A fitted model's guesses for known or invented materials:

Ti5V (C2/m), (10-1) surface / ML-r²SCAN+rVV10 / work function: 3.58 eV